Cr3Cu2 (I4/mmm), (112) surface | ML-r²SCAN+rVV10 | work function 4.17 eV
TiOCl in bilayer form | ML-r²SCAN+rVV10 (remark: this method failed a lab check) | work of separation 0.223 J/m²
orthorhombic AlAs₃AuInLi₃ (111) surface (C222₁) | ML-r2SCAN | surface energy 0.53 J/m2
Al₂O₃–Y₃Si interface | ML-r2SCAN (remark: a learned potential made the glass; this method failed a lab check) | effective work function 3.35 eV
monoclinic ordered Sr₀.₇₅Ca₂.₂₅LaWN₅ (P2₁) | ML-r2SCAN | estimated band gap 2.24 eV
tetragonal AgAlSe₄Zn₂ (I4̄2m), Co_{Zn} | ML-HSE06 (remark: further charges may be stable) | transition level above valence band (0/-1) 2.14 eV
tetragonal HgK₃NaSb₂ (I4̄2m), Vac_{Na}⁰, at the Na-rich extreme | ML-r2SCAN | formation energy 1.63 eV
film of hexagonal Zr₅Si₃(101̄0) on trigonal ZrSe₂(0001) | ML-r²SCAN+rVV10 with HSE06 band edges (remark: this method failed a lab check) | electron barrier 0.12 eV